compound	symmetry	system	functional	remark	result
amorphous SiO$_{2}$-P$_{2}$O$_{5}$-Al$_{2}$O$_{3}$ (28.3 mol% P$_{2}$O$_{5}$ and 9.7 mol% Al$_{2}$O$_{3}$, balance SiO$_{2}$)	-	-	ML-r²SCAN+rVV10	a learned potential made the glass	energy of formation -2.72 eV per atom
K(P2HO4)(P2H2O4)·2H2O	P-1	(-121) surface, from the bulk band edges	ML-r²SCAN+rVV10	-	ionisation energy 7.80 eV